# Values estimated by a neural network for possibly hypothetical materials (not calculations)

Formula & Symmetry & Theory & low-frequency dielectric constant \\
\hline
Cu$_2$MgTiS$_4$ & P312 & ML-r2SCAN & 33.3 \\
NaFeF3 & Pnma & ML-r2SCAN+U and HSE06 & 7.8 \\